# Learned estimates of DFT results for real and hypothetical materials (not simulated directly)

Compound, Method, Remark, Refractive index (633 nm)
amorphous yttrium titanium oxide (Ti/(Y+Ti) = 0.2), ML-r2SCAN with HSE06's shift, a learned potential made the glass; this method failed a lab check, 2.050
"amorphous niobium aluminum germanium oxide (Al/(Nb+Al+Ge) = 0.44, Ge/(Nb+Al+Ge) = 0.06)", ML-r2SCAN with HSE06's shift, a learned potential made the glass; this method failed a lab check, 1.960
"amorphous aluminum titanium silicon oxide (Ti/(Al+Ti+Si) = 0.45, Si/(Al+Ti+Si) = 0.05)", ML-r2SCAN with HSE06's shift, a learned potential made the glass; this method failed a lab check, 2.017
amorphous In85Sn10P5 oxide, ML-r2SCAN with HSE06's shift, a learned potential made the glass; this method failed a lab check, 2.097
amorphous Si89Ca11 oxynitride with 39% N, ML-r2SCAN with HSE06's shift, a learned potential made the glass; this method failed a lab check, 1.720
"amorphous tantalum lithium aluminum oxide (Li/(Ta+Li+Al) = 0.34, Al/(Ta+Li+Al) = 0.16)", ML-r2SCAN with HSE06's shift, a learned potential made the glass; this method failed a lab check, 1.943
"amorphous zinc titanium zirconium oxide (Ti/(Zn+Ti+Zr) = 0.26, Zr/(Zn+Ti+Zr) = 0.09)", ML-r2SCAN with HSE06's shift, a learned potential made the glass; this method failed a lab check, 2.132
amorphous Si70Sc30 oxide, ML-r2SCAN with HSE06's shift, a learned potential made the glass; this method failed a lab check, 1.628
"amorphous aluminum titanium silicon tantalum oxide (Ti/(Al+Ti+Si+Ta) = 0.21, Si/(Al+Ti+Si+Ta) = 0.13, Ta/(Al+Ti+Si+Ta) = 0.09)", ML-r2SCAN with HSE06's shift, a learned potential made the glass; this method failed a lab check, 1.850
"a-P–C–N (51 at.% P, 23 at.% C and 26 at.% N, 2.580 g/cc)", ML-r2SCAN with HSE06's shift, a learned potential made the glass; this method failed a lab check, 2.570
"amorphous zirconium tantalum silicon oxide (Ta/(Zr+Ta+Si) = 0.39, Si/(Zr+Ta+Si) = 0.11)", ML-r2SCAN with HSE06's shift, a learned potential made the glass; this method failed a lab check, 2.085
"a-InHfON (42.9 at.% In, 3.7 at.% Hf, 16.5 at.% O and 36.8 at.% N)", ML-r2SCAN with HSE06's shift, a learned potential made the glass; this method failed a lab check, 2.465
amorphous La67Sr33 oxide, ML-r2SCAN with HSE06's shift, a learned potential made the glass; this method failed a lab check, 2.002
"amorphous yttrium zirconium silicon hafnium oxide (Zr/(Y+Zr+Si+Hf) = 0.31, Si/(Y+Zr+Si+Hf) = 0.19, Hf/(Y+Zr+Si+Hf) = 0.05)", ML-r2SCAN with HSE06's shift, a learned potential made the glass; this method failed a lab check, 1.972
"amorphous yttrium tungsten bismuth magnesium oxide (W/(Y+W+Bi+Mg) = 0.26, Bi/(Y+W+Bi+Mg) = 0.12, Mg/(Y+W+Bi+Mg) = 0.11)", ML-r2SCAN with HSE06's shift, a learned potential made the glass; this method failed a lab check, 2.047
"a-B0.219C0.575N0.205:H (27 at.% H, 2.396 g/cc)", ML-r2SCAN with HSE06's shift, a learned potential made the glass; this method failed a lab check, 2.386